Estimated by a model fitted to DFT

Compound, Theory, Remark, Work of separation W_sep [J/m2]
Fm-3m RbF(100) on P63/mmc MoSe2(0001), ML-predicted r2SCAN+rVV10, -, 0.25
monoclinic TiO (001) on hexagonal Os (0001), ML-predicted r2SCAN+rVV10, -, 3.53
cubic Ir (111) on trigonal HfSe2 (0001), ML-predicted r2SCAN+rVV10, this method failed a lab check: work of separation, 1.08
hexagonal NbN (10-12) on hexagonal VB2 (10-12), ML-predicted r2SCAN+rVV10, -, 6.8
Pm-3m TaIr3(110) on Pm-3m K3OI(110), ML-predicted r2SCAN+rVV10, this method failed a lab check: work of separation, 0.63
cubic MgAg (100) on cubic PtSn2 (110), ML-predicted r2SCAN+rVV10, -, 1.62
Fm-3m TbAs(100) on I-42d MgSiAs2(101), ML-predicted r2SCAN+rVV10, this method failed a lab check: work of separation, 0.93
hexagonal Ti2AlN (0001) on tetragonal Ta3B2 (110), ML-predicted r2SCAN+rVV10, -, 5.41
cubic V3Si (100) on orthorhombic AlTaO4 (010), ML-predicted r2SCAN+rVV10, this method failed a lab check: work of separation, 2.16
orthorhombic ZrSi2 (010) on rhombohedral Bi2Se3 (0001), ML-predicted r2SCAN+rVV10, this method failed a lab check: work of separation, 1.73
tetragonal Ca4P2O (110) on trigonal Nd2O2Se (01-11), ML-predicted r2SCAN+rVV10, -, 0.8
Im-3m Nb(111) on P63/mmc MoTe2(0001), ML-predicted r2SCAN+rVV10, this method failed a lab check: work of separation, 1.31
P63mc InN(10-10) on Immm CsS(011), ML-predicted r2SCAN+rVV10, -, 0.77
cubic Mo (110) on rhombohedral GeTe (11-20), ML-predicted r2SCAN+rVV10, this method failed a lab check: work of separation, 2.62
I4/m Zr5Te4(110) on P4/nmm NdSF(001), ML-predicted r2SCAN+rVV10, this method failed a lab check: work of separation, 0.87
hexagonal BaAg5 (11-21) on orthorhombic HfSi2 (001), ML-predicted r2SCAN+rVV10, -, 1.8
orthorhombic Ru5Si3 (010) on cubic NaF (100), ML-predicted r2SCAN+rVV10, this method failed a lab check: work of separation, 0.5
tetragonal IrO2 (101) on tetragonal V5Si3 (101), ML-predicted r2SCAN+rVV10, -, 5.05
P4/nmm BaHI(001) on Pnnm OsSb2(101), ML-predicted r2SCAN+rVV10, -, 0.51
Be (0001) on top of β-YF3-structured YF3 (001), ML-predicted r2SCAN+rVV10, this method failed a lab check: a work of adhesion's change between two substrates, 0.53
rhombohedral MoB2 (10-14) on cubic PaIr3 (111), ML-predicted r2SCAN+rVV10, -, 4.08
tetragonal Sn (100) on tetragonal VNi3 (001), ML-predicted r2SCAN+rVV10, -, 2.96
trigonal Sc2C (0001) on cubic CoAl (110), ML-predicted r2SCAN+rVV10, -, 3.65
cubic CdTe (100) on cubic BP (100), ML-predicted r2SCAN+rVV10, -, 1.56
I-4 InPS4(100) on R-3m RbTbSe2(10-14), ML-predicted r2SCAN+rVV10, -, 0.3
Pm-3m YMg(100) on P63/mmc MoS2(0001), ML-predicted r2SCAN+rVV10, this method failed a lab check: work of separation, 1.75
orthorhombic ZrSi2 (001) on rhombohedral CdCN2 (01-12), ML-predicted r2SCAN+rVV10, this method failed a lab check: work of separation, 1.19
hexagonal YSF (0001) on cubic Na2Te (110), ML-predicted r2SCAN+rVV10, -, 0.72
cubic KBr (110) on cubic Sr3BiN (110), ML-predicted r2SCAN+rVV10, -, 0.44
cubic ErSb (100) on hexagonal AuSn (10-10), ML-predicted r2SCAN+rVV10, -, 1.03
Pmmn Ag3Sn(001) on P63/mmc Hf(10-11), ML-predicted r2SCAN+rVV10, -, 2.95
hexagonal TlInS2 (0001) on trigonal SrMg2As2 (0001), ML-predicted r2SCAN+rVV10, -, 0.31